Crystal & Symmetry & Functional & Highest polar longitudinal frequency [cm-1] \\
\hline
monoclinic K₃Sr₂SbO₆ & C2/m, #12 & ML-DFT-r2SCAN & 560 \\
orthorhombic BaAuAsS₄ & Pnma, #62 & ML-r2SCAN+rVV10 and r2SCAN & 440 \\
tetragonal Sr₂CrTaO₆ & I4/m, #87 & ML-r2SCAN+U and HSE06 & 799 \\
tetragonal niobium oxide tribromide & P4̄2₁m, #113 & ML-r2SCAN and r2SCAN+rVV10 & 795 \\